These calculated values have been blurred a little, so none is exact

Task: estimate the approximate HSE06 result for the N_O-Ta_Zr associate in monoclinic zirconium oxide (#14).
Answer: binding energy of the complex for N_O^{-} + Ta_Zr^{0} -> (N_O–Ta_Zr)^{-} (positive if bound) -0.15 eV